Within ML-r2SCAN, TiIn12BiMoRh4 (space group P4/mmm) is found to have a formation energy per atom of -0.25 eV atom⁻¹.